Hf3Eu3Sb4 (space group #12) by ML-DFT-LDA => shear modulus 34.2 GPa
Zn4Ni10MgSi5 (space group #123) by ML-r²SCAN => shear modulus 58 GPa
ScCrIn4 (space group P6/mmm) by ML-r²SCAN => shear modulus 28.5 GPa
Hg2CuF6 (space group Cmce) by ML-r²SCAN+U+rVV10 => shear modulus 20.6 GPa